Surrogate-model predictions

Calculations on Pd20Te7(11-20) [R-3] on top of NbSi2(10-10) [P6222] with estimated r²SCAN+rVV10 yield a work of separation of 3.21 J/m².
With estimated r²SCAN+rVV10, we obtain for I4/mcm Co2B(211) on P63/mmc Ti3Al(10-10) a work of separation of 4.76 J/m².
With estimated r²SCAN+rVV10, we obtain for IrAs3(110) [Im-3] on top of BaMgF4(010) [Cmc21] a work of separation of 0.59 J/m².
With estimated r²SCAN+rVV10, we obtain for TaB2(10-11) [P6/mmm] on top of TiB2(10-11) [P6/mmm] a work of separation of 5.51 J/m².
Calculations on PtSn(10-10) [P63/mmc] on top of NiGe(001) [Pnma] with estimated r²SCAN+rVV10 yield a work of separation of 2.44 J/m².
With estimated r²SCAN+rVV10, we obtain for the Ga2O3(11−20) (corundum type)/Mo(110) interface (remark: this method failed a lab check: a work of adhesion's change between two substrates) a work of separation of 2.79 J/m².
With estimated r²SCAN+rVV10, we obtain for the MnP-type PtSi(111)/Ce(001) interface (remark: this method has passed no lab check, and failed one on pairs that react) a work of separation of 3.36 J/m².
Calculations on the scheelite-type BaWO4(001)/NiAl(110) interface with estimated r²SCAN+rVV10 (remark: this method failed a lab check: a work of adhesion's change between two substrates) yield a work of separation of 0.58 J/m².
Calculations on the TiSi2(111) (C54 type)/Tl(0001) interface with estimated r²SCAN+rVV10 (remark: this method has passed no lab check, and failed one on pairs that react) yield a work of separation of 1.02 J/m².
Calculations on Ir2P(100) [Fm-3m] on top of Pt2Si(112) [I4/mmm] with estimated r²SCAN+rVV10 yield a work of separation of 3.91 J/m².
Calculations on Zn3P2(100) [P42/nmc] on top of Sr2Ta2O7(010) [Cmcm] with estimated r²SCAN+rVV10 yield a work of separation of 0.85 J/m².
Calculations on Pm-3m Pd3Sn(111) on Pm-3m FeNi3(111) with estimated r²SCAN+rVV10 yield a work of separation of 3.39 J/m².
Calculations on ZnSnP2(110) [I-42d] on top of AgAuF4(110) [I4/mcm] with estimated r²SCAN+rVV10 yield a work of separation of 0.97 J/m².
Calculations on Fe3O4(100) [Fd-3m] on top of CdGeAs2(100) [I-42d] with estimated r²SCAN+rVV10 (remark: this method failed a lab check: work of separation) yield a work of separation of 0.81 J/m².
Calculations on Co2B(110) [I4/mcm] on top of LaSe(100) [Fm-3m] with estimated r²SCAN+rVV10 yield a work of separation of 2.45 J/m².
Calculations on Pm-3m NbRh3(100) on I4/mcm Ba3TiS5(001) with estimated r²SCAN+rVV10 (remark: this method failed a lab check: work of separation) yield a work of separation of 1.57 J/m².
With estimated r²SCAN+rVV10, we obtain for PtSb(10-10) [P63/mmc] on top of BiOI(001) [P4/nmm] (remark: this method failed a lab check: work of separation) a work of separation of 0.26 J/m².
Calculations on SnO2(110) [P42/mnm] on top of AgInSe2(101) [I-42d] with estimated r²SCAN+rVV10 yield a work of separation of 1.09 J/m².
With estimated r²SCAN+rVV10, we obtain for V3Sn(100) [Pm-3n] on top of PdGe(101) [Pnma] a work of separation of 3.07 J/m².
With estimated r²SCAN+rVV10, we obtain for VTc(110) [Pm-3m] on top of PrSF(001) [P4/nmm] (remark: this method failed a lab check: work of separation) a work of separation of 2.02 J/m².
With estimated r²SCAN+rVV10, we obtain for Pm-3m CuAu3(100) on Fm-3m ThN(100) a work of separation of 2.53 J/m².
With estimated r²SCAN+rVV10, we obtain for LaOF(101) [P4/nmm] on top of PbI2(0001) [P63mc] a work of separation of 0.23 J/m².
Calculations on HfB2(11-20) [P6/mmm] on top of BaO(100) [Fm-3m] with estimated r²SCAN+rVV10 (remark: this method failed a lab check: work of separation) yield a work of separation of 1.74 J/m².
With estimated r²SCAN+rVV10, we obtain for MoO2(001) [P42/mnm] on top of Nb3Se4(10-10) [P63/m] a work of separation of 1.57 J/m².
With estimated r²SCAN+rVV10, we obtain for P63/mmc Co(10-11) on Fm-3m CrN(100) (remark: this method failed a lab check: work of separation) a work of separation of 2.2 J/m².
With estimated r²SCAN+rVV10, we obtain for TmTl(100) [Pm-3m] on top of ZnCr2O4(100) [Fd-3m] (remark: this method failed a lab check: work of separation) a work of separation of 4.32 J/m².
Calculations on Ni3Si(100) [Pm-3m] on top of LaVO4(001) [P21/c] with estimated r²SCAN+rVV10 (remark: this method failed a lab check: work of separation) yield a work of separation of 1.48 J/m².
With estimated r²SCAN+rVV10, we obtain for CaIn2P2(0001) [P63/mmc] on top of La2O3(01-11) [P-3m1] a work of separation of 1.33 J/m².
With estimated r²SCAN+rVV10, we obtain for P21/m ZrTe3(001) on P63/mmc Ho(10-10) a work of separation of 2.01 J/m².
Calculations on TaMoN(001) [P4/nmm] on top of Si(110) [Fd-3m] with estimated r²SCAN+rVV10 (remark: this method failed a lab check: work of separation) yield a work of separation of 1.6 J/m².
With estimated r²SCAN+rVV10, we obtain for Pbcn W2C(010) on Pm-3m PrHg(111) a work of separation of 3.29 J/m².
Calculations on P63/mmc Co(10-10) on Pm-3m Cu3Au(100) with estimated r²SCAN+rVV10 yield a work of separation of 3.49 J/m².